These calculated values have been blurred a little, so none is exact

α-quartz SiO2, nearest-neighbor pair of interstitial O and Zr in place of one Si atom by approximate HSE06 -> complex binding energy, Zr_Si(0) + O_i(0) → Zr_Si–O_i(0) 0.6 eV
α-GaN, Cd_Ga-Ge_Ga pair by approximate HSE06 -> binding energy of the neutral pair 2.85 eV
bixbyite In2O3, Hf_In-N_O pair by approximate HSE06 -> energy gain upon Hf_In(+1) + N_O(-1) → Hf_In–N_O(0) 0.4 eV
c-Si, single Sb atom replacing Si next to N at an interstitial site by approximate HSE06 -> pair binding energy for a Fermi level at the valence band's top 0.28 eV
MgO (Fm-3m), N at a site normally held by O immediately neighbouring a single N atom replacing O by approximate HSE06 -> binding energy of the pair in charge state +3 3.27 eV
zinc-blende CdTe (F-43m), Cl at a site normally held by Te paired with Na on the Cd sublattice at nearest-neighbour distance by approximate HSE06 -> binding energy (positive if they attract) (between neutral defects) 2.32 eV
β-Ga2O3, N occupying one O site and one H atom in an interstitial position side by side by approximate HSE06 -> binding energy with pair and constituents neutral 3.11 eV
wurtzite AlN (P63mc), complex of O replacing a N atom and Ti in place of one Al atom by approximate HSE06 -> stabilization energy of the pair in O_N(0) + Ti_Al(-1) → O_N–Ti_Al(-1) 1.19 eV
C (Fd-3m), substitutional Ge on the C sublattice beside B at a C site by approximate HSE06 -> reaction energy gain for B_C(-1) + Ge_C(0) → B_C–Ge_C(-1) -0.59 eV
polar orthorhombic HfO2, Ta_Hf-H_i complex by approximate HSE06 -> fixed-charge binding energy for Ta_Hf(-1) + H_i(-1) → Ta_Hf–H_i(-2) 0.49 eV
germanium, V_Ge vacancy paired with a H_i interstitial by approximate HSE06 -> binding energy (positive if they attract) (v_Ge(-2) + H_i(+1) → v_Ge–H_i(-1)) 1.79 eV
zinc-blende GaAs, vacancy on the As site beside Cu at a Ga site by approximate HSE06 (remark: v_As can rearrange into a lower defect) -> binding energy at E_F = mid-gap 1.65 eV
β-Si3N4 (P63/m), Mg on Si's site next to Ti on Si's site by approximate HSE06 -> pair binding energy (Mg_Si(0) + Ti_Si(0) → Mg_Si–Ti_Si(0)) 0.92 eV
hexagonal La2O3 (P-3m1), silicon replacing a lanthanum atom paired with a lanthanum vacancy by approximate HSE06 (remark: Si_La–v_La can rearrange into a lower defect) -> stabilization energy of the pair in Si_La(+1) + v_La(-3) → Si_La–v_La(-2) 0.96 eV
anatase TiO2, N on O's site next to Y on Ti's site by approximate HSE06 -> binding energy of the complex formed via N_O(+2) + Y_Ti(-1) → N_O–Y_Ti(+1) 0.43 eV
HfSiO4 (I41/amd), P occupying one Si site next to substitutional P on the Si site by approximate HSE06 -> binding energy (positive if they attract) (P_Si(-1) + P_Si(-1) → P_Si–P_Si(-2)) -0.47 eV
3C-SiC, C_Si-H_i complex by approximate HSE06 -> binding energy of the neutral pair 2.27 eV
α-Al2O3, 1NN complex of substitutional C on the O site with C occupying one O site by approximate HSE06 (remark: C_O–C_O(-4) may not be converged; a level of C_O–C_O may be missing) -> energy lowering upon pairing, C_O(-2) + C_O(-2) → C_O–C_O(-4) -0.13 eV
Hf0.5Zr0.5O2 in hafnia's polar orthorhombic form, with Hf and Zr in alternate (001) planes, vacancy on the O sublattice and substitutional Y on the Zr site on neighbouring sites by approximate HSE06 -> Fermi-level-dependent binding energy at the conduction band's bottom -0.51 eV
zinc-blende GaSb, interstitial H next to interstitial H by approximate HSE06 -> binding energy with pair and constituents neutral 2.46 eV
bulk 2H-MoS2, single S vacancy with a single Cl atom replacing S as its nearest neighbour by approximate HSE06 -> binding energy (positive if they attract) (Cl_S(0) + v_S(-1) → Cl_S–v_S(-1)) 0.76 eV
CuAu-type InGaAs2, Zn on Ga's site next to a vacancy of In, an ordered alloy by approximate HSE06 (remark: Zn_Ga–v_In(0) can rearrange into a lower defect; the host may rearrange around Zn_Ga–v_In(0); v_In can rearrange into a lower defect) -> binding energy (positive if they attract) (Zn_Ga(-1) + v_In(0) + h⁺ → Zn_Ga–v_In(0)) 1.34 eV
monoclinic ZrO2 (P21/c), Y occupying one Zr site adjacent to the Cl-on-O substitution by approximate HSE06 -> complex binding energy with E_F at the conduction band's bottom 0.1 eV
zinc-blende InP, V_In defect next to N occupying one P site by approximate HSE06 (remark: N_P–v_In(0) can rearrange into a lower defect; the host may rearrange around N_P–v_In(0); N_P–v_In can rearrange into a lower defect; v_In(0) can rearrange into a lower defect; the host may rearrange around v_In(0); v_In can rearrange into a lower defect) -> neutral complex dissociation energy 0.69 eV
zinc-blende ZnS, Cl on S's site next to Na on Zn's site by approximate HSE06 -> neutral complex dissociation energy 4.24 eV